Estimated by a model fitted to DFT

When one W atom in place of a host Al atom in the first coordination shell of a single Hf atom replacing Al in θ-Al2O3 is calculated with surrogate HSE06, the pair binding energy for a Fermi level at the valence band's top is -1.44 eV.

We ran ML-r2SCAN on the interstitial Mn atom [+3] in zinc-blende CdTe and found that its activation energy for migration is 0.88 eV.

We ran ML-predicted HSE06 on a complex of the Fe-on-Hf substitution and a single Ba atom replacing Hf at nearest-neighbour separation in monoclinic HfO2 and found that its reaction energy gain for Ba_Hf(-2) + Fe_Hf(-2) → Ba_Hf–Fe_Hf(-4) is -0.45 eV.

We ran ML-predicted HSE06 on strontium in place of one zirconium atom beside molybdenum on the zirconium site in monoclinic ZrO2 (remark: shallow levels aren't counted) and found that its +2/0 level, VBM-referenced is 0.86 eV.

We ran ML-estimated HSE06 on the first-neighbour pair formed by one Li atom in an interstitial position and the Ta-on-C substitution in 4H-SiC (remark: shallow levels aren't counted) and found that its transition level below conduction band (+1/0) is 0.82 eV.

When C(O) diffusing via V(O) carrying total charge +2 in HfSiO4 (I41/amd) (zircon-type) is calculated with surrogate r2SCAN, the diffusion barrier is 2.1 eV.

We ran ML-HSE06 on Na at a site normally held by Al in the first coordination shell of substitutional Mg on the Al site in wurtzite AlN (P63mc) and found that its fixed-charge binding energy for Mg_Al(0) + Na_Al(+1) → Mg_Al–Na_Al(+1) is 0.49 eV.

We ran surrogate HSE06 on the V_As-Na_i complex in zinc-blende GaAs and found that its binding energy with pair and constituents neutral is 1.55 eV.

When Sn at a site normally held by Al next to Ta at a site normally held by Al in rhombohedral LaAlO3 is calculated with surrogate HSE06, the energy gain upon Sn_Al(+1) + Ta_Al(+2) → Sn_Al–Ta_Al(+3) is -0.18 eV.

We ran surrogate r2SCAN on O on interstitial sites with charge +2 in C (diamond-cubic) and found that its migration barrier is 3.94 eV.

We ran ML-HSE06 on C on O's site next to interstitial N in rutile TiO2 and found that its energy lowering upon pairing, C_O(0) + N_i(-1) → C_O–N_i(-1) is 1.42 eV.

We ran ML-estimated HSE06 on the P-on-Si substitution paired with an extra Na atom between lattice sites at nearest-neighbour distance in diamond cubic Si and found that its energy gain upon P_Si(+1) + Na_i(+1) → P_Si–Na_i(+2) is -0.54 eV.

When a complex of a sodium interstitial and an oxygen interstitial in β-Ga2O3 (C2/m) is calculated with surrogate HSE06, the binding energy of the complex formed via Na_i(+1) + O_i(-2) → Na_i–O_i(-1) is 1.56 eV.

When an extra, interstitial chromium atom beside scandium substituting for indium in bixbyite In2O3 is calculated with estimated HSE06 (remark: shallow levels aren't counted), the +3/+2 charge-state transition energy above the VBM is 1.35 eV.

When a complex of substitutional Ga on the Zr sublattice and Ti at a Hf site in HfZrO4 (Pc) (an ordered alloy) is calculated with ML-HSE06 (remark: shallow levels aren't counted), the ε(-1/-2) measured down from the conduction band edge is 1.65 eV.

We ran ML-HSE06 on the F-on-O substitution adjacent to a single Cr interstitial in Si2N2O (Cmc21) and found that its fixed-charge binding energy (q = 0) is 1.92 eV.

When the nearest-neighbour pair of one Re atom in place of a host Ga atom and an extra F atom between lattice sites in wurtzite GaN is calculated with ML-predicted HSE06 (remark: shallow levels aren't counted), the energy of the 0/-1 transition above the valence band top is 2.95 eV.

When the F interstitial immediately neighbouring Re substituting for Mo in bulk 2H-MoS2 is calculated with surrogate HSE06, the complex binding energy, Re_Mo(0) + F_i(-1) → Re_Mo–F_i(-1) is -0.02 eV.

When an As_La substitution paired with interstitial Na in hexagonal La2O3 is calculated with ML-estimated HSE06, the stabilization energy of the pair in As_La(-4) + Na_i(+1) → As_La–Na_i(-3) is 1.3 eV.

We ran estimated r2SCAN on the +5 state of Sb in interstitial configuration in CaF2 (fluorite-type) and found that its migration enthalpy is 3.05 eV.

When the Zn_Y-Zr_Y pair in bixbyite Y2O3 is calculated with ML-predicted HSE06, the binding energy (positive if they attract) (Zn_Y(+1) + Zr_Y(+1) → Zn_Y–Zr_Y(+2)) is 0.1 eV.